Estimates from a network trained on simulations for known or invented materials (not simulated directly):

| Compound | Method | Remark | Effective workfunction Φ_eff [eV] |
|---|---|---|---|
| largely disordered Tc3Zr on amorphous HfO2 with 7 O/nm² between them | ML-DFT-r2SCAN | a learned potential made the glass; this method failed a lab check | 4.38 |